Formula & Space group & Theory & Result \\
\hline
orthorhombic Zn$_5$S & Cmmm, orthorhombic & ML-r2SCAN & second-order elastic constant C$_{66}$ 27 GPa \\
orthorhombic CsAgNpS$_3$ & Cmcm, orthorhombic & ML-r²SCAN+rVV10 shifted to the HSE06 gap & index of refraction at 589 nm 2.7 \\
tetragonal SrRuSb$_2$ & P4/nmm, tetragonal & ML-r2SCAN & imaginary part of the interband dielectric function at 3 eV 7.5 \\
Sc6Ni2Rh & Immm & ML-r2SCAN & imaginary part of the interband dielectric function at 3 eV 13 \\